Sc2Sr3O5F2 (space group P-3c1) by ML-r2SCAN meta-GGA -> electronic dielectric constant 3.4